compound & symmetry & system & functional & ionization potential [eV] \\
\hline
orthorhombic La$_4$As$_2$O$_3$Se$_6$(110) slab & Iba2, orthorhombic & from the bulk band edges & ML-DFT (r2SCAN) & 5.60 \\